All results below come from a machine-learned surrogate that estimates what the named method would give; none is a calculation or measurement. Some random noise has been added.

Result for the interface between Cu(111) and ilmenite-type ZnTiO3(0001) containing 7.5 atoms of H per square nanometre (remark: not checked against measurements), ML-r2SCAN level, work of adhesion (energy per area to part the interface into relaxed surfaces, leaving the impurity where the energy is lower): 0.47 J/m².
In this work, the relaxed adhesion energy (work per area to split the interface, minimized over which surface keeps the impurity) for Ir(111)/B-ended VB2(0001) (aluminium diboride structure) with an amount of Mg equivalent to 2/3 ML between film and substrate (remark: not checked against measurements) at the ML-r2SCAN level is 3.48 J/m².
The ML-r2SCAN+rVV10 data give the work of separation for Ir(001) bonded to rock salt-type NaF(001) with S impurities at 8.5e14 cm⁻² in between (remark: this method failed a lab check: a work of adhesion's change between two substrates) as 0.3 J/m².
ML-r2SCAN puts the relaxed separation energy per unit area for NiAl(110) on TaB(111) (CrB structure) with S at a coverage of 1/3 ML trapped beneath the film (remark: not checked against measurements) at 0.42 J/m².
Entry for Ag(001) bonded to HfSi(111) (FeB structure) with 4.1e14 atoms/cm² of F in between (remark: not checked against measurements): ML-r2SCAN separation energy per unit area (after relaxation, impurity kept on the side that minimizes the energy) = 0.98 J/m².
The value we adopt for the ML-r2SCAN relaxed adhesion energy (work per area to split the interface, minimized over which surface keeps the impurity) of Cu3Au(111) on VB(101) (CrB structure) with N at a coverage of 2/3 ML trapped beneath the film (remark: not checked against measurements) is 1.09 J/m².
For Ni(111) on LaOBr(001) (matlockite structure) with P at a dose of 1.3e15 cm^-2 between them (remark: this method failed a lab check: a work of adhesion's change between two substrates), the ML-r2SCAN+rVV10 work of adhesion (energy per area to part the interface into relaxed surfaces, leaving the impurity where the energy is lower) is 0.2 J/m².
Q: What is the ML-r2SCAN work of separation after relaxation for Ir(001) deposited over O at a coverage of 0.55 ML on IrO2(101) (rutile structure) (remark: not checked against measurements)? A: 1.4 J/m².
